# Machine-learning estimates for known or invented materials (not simulated directly)

- In0.75Ga0.25As0.5P0.5–AlAs heterointerface, strained to GaAs (001): ML-HSE06 + SOC (remark: this method failed a lab check) valence-band offset (In0.75Ga0.25As0.5P0.5 minus AlAs) 0.52 eV
- Al0.0625Ga0.9375As0.5Sb0.5–In0.4375Al0.5625As heterointerface, strained to InAs (110): ML-HSE06 + SOC (remark: this method failed a lab check) valence-band offset (Al0.0625Ga0.9375As0.5Sb0.5 minus In0.4375Al0.5625As) 0.57 eV
- In0.6875Ga0.3125As0.6875Sb0.3125–AlAs0.4375Sb0.5625 heterointerface, strained to InSb (001): ML-HSE06 + SOC (remark: this method failed a lab check) valence-band offset (In0.6875Ga0.3125As0.6875Sb0.3125 minus AlAs0.4375Sb0.5625) 0.22 eV
- InP/MgSe on GaSb(001): ML-HSE06 + SOC (remark: this method failed a lab check) valence-band offset (InP minus MgSe) 1.34 eV
- Al0.75Ga0.25N–In0.3125Al0.5625Ga0.125N heterointerface, strained to Al0.1875Ga0.8125N (10−10): ML-HSE06 + SOC (remark: this method failed a lab check) valence-band offset (Al0.75Ga0.25N minus In0.3125Al0.5625Ga0.125N) -0.50 eV
- In0.625Al0.25Ga0.125As–In0.125Al0.625Ga0.25Sb heterointerface, strained to GaSb (001): ML-HSE06 + SOC (remark: this method failed a lab check) valence-band offset (In0.625Al0.25Ga0.125As minus In0.125Al0.625Ga0.25Sb) -0.40 eV
- In0.0625Ga0.9375As–GaAs0.5625Sb0.4375 heterointerface, strained to GaAs (110): ML-HSE06 + SOC (remark: this method failed a lab check) valence-band offset (In0.0625Ga0.9375As minus GaAs0.5625Sb0.4375) -0.58 eV
- GaAs0.6875P0.3125–MgS0.875Te0.125 heterointerface, strained to GaAs (001): ML-HSE06 + SOC (remark: this method failed a lab check) valence-band offset (GaAs0.6875P0.3125 minus MgS0.875Te0.125) 1.48 eV
- Al0.1875Ga0.8125As0.0625P0.9375–MgS heterointerface, strained to GaAs (001): ML-HSE06 + SOC (remark: this method failed a lab check) valence-band offset (Al0.1875Ga0.8125As0.0625P0.9375 minus MgS) 2.21 eV
- In0.6875Ga0.3125As–Al0.625Ga0.375Sb heterointerface, strained to InP (110): ML-HSE06 + SOC (remark: this method failed a lab check) valence-band offset (In0.6875Ga0.3125As minus Al0.625Ga0.375Sb) -0.58 eV
- Al0.75Ga0.25As–Al0.0625Ga0.9375As heterointerface, strained to InP (110): ML-HSE06 + SOC (remark: this method failed a lab check) valence-band offset (Al0.75Ga0.25As minus Al0.0625Ga0.9375As) -0.38 eV
- Hg0.375Zn0.625S0.625Se0.375–GaAs0.6875P0.3125 heterointerface, strained to InP (001): ML-HSE06 + SOC (remark: this method failed a lab check) valence-band offset (Hg0.375Zn0.625S0.625Se0.375 minus GaAs0.6875P0.3125) -0.76 eV
- In0.0625Al0.9375Sb–In0.5Al0.5P heterointerface, strained to InP (001): ML-HSE06 + SOC (remark: this method failed a lab check) valence-band offset (In0.0625Al0.9375Sb minus In0.5Al0.5P) 1.06 eV
- AlAs0.75P0.25–ZnS0.375Se0.625 heterointerface, strained to GaAs (001): ML-HSE06 + SOC (remark: this method failed a lab check) valence-band offset (AlAs0.75P0.25 minus ZnS0.375Se0.625) 0.50 eV
- Hg0.375Mg0.625S0.8125Te0.1875/In0.5625Al0.1875Ga0.25As on InP(001): ML-HSE06 + SOC (remark: this method failed a lab check) valence-band offset (Hg0.375Mg0.625S0.8125Te0.1875 minus In0.5625Al0.1875Ga0.25As) -0.85 eV
- Si0.1875Ge0.8125–Si0.65625Ge0.21875Sn0.125 heterointerface, strained to Si0.0625Ge0.9375 (110): ML-HSE06 + SOC (remark: this method failed a lab check) valence-band offset (Si0.1875Ge0.8125 minus Si0.65625Ge0.21875Sn0.125) 0.18 eV
- In0.5Al0.5As–In0.875Ga0.125P heterointerface, strained to GaAs (001): ML-HSE06 + SOC (remark: this method failed a lab check) valence-band offset (In0.5Al0.5As minus In0.875Ga0.125P) 0.24 eV
- In0.6875Al0.1875Ga0.125As–Zn0.4375Cd0.5625Te heterointerface, strained to Zn0.4375Cd0.5625Te (110): ML-HSE06 + SOC (remark: this method failed a lab check) valence-band offset (In0.6875Al0.1875Ga0.125As minus Zn0.4375Cd0.5625Te) 0.21 eV
- In0.3125Ga0.6875As/In0.8125Al0.1875As0.125P0.875 on In0.3125Al0.6875As0.875Sb0.125(001): ML-HSE06 + SOC (remark: this method failed a lab check) valence-band offset (In0.3125Ga0.6875As minus In0.8125Al0.1875As0.125P0.875) 0.50 eV
- Si0.28125Ge0.71875/Si0.1875Ge0.8125 on Si0.25Ge0.75(001): ML-HSE06 + SOC (remark: this method failed a lab check) valence-band offset (Si0.28125Ge0.71875 minus Si0.1875Ge0.8125) -0.08 eV
- CdS0.1875Se0.8125–ZnSe0.1875Te0.8125 heterointerface, strained to ZnTe (001): ML-HSE06 + SOC (remark: this method failed a lab check) valence-band offset (CdS0.1875Se0.8125 minus ZnSe0.1875Te0.8125) -0.77 eV
- Zn0.875Cd0.0625Mg0.0625S–GaP heterointerface, strained to GaAs (001): ML-HSE06 + SOC (remark: this method failed a lab check) valence-band offset (Zn0.875Cd0.0625Mg0.0625S minus GaP) -1.09 eV
- Si/In0.625Al0.125Ga0.25As0.5P0.5 on GaAs(001): ML-HSE06 + SOC (remark: this method failed a lab check) valence-band offset (Si minus In0.625Al0.125Ga0.25As0.5P0.5) 0.00 eV
- MgSe–MgS0.125Se0.625Te0.25 heterointerface, strained to ZnTe (001): ML-HSE06 + SOC (remark: this method failed a lab check) valence-band offset (MgSe minus MgS0.125Se0.625Te0.25) -0.56 eV